Machine-learning estimates, not calculations

estimated HSE06 run on crystalline InGaZnO4, with Ga and Zn ordered in rows, hafnium on the gallium site paired with lithium in place of one zinc atom finished: complex binding energy with E_F at the conduction band's bottom = 0.52 eV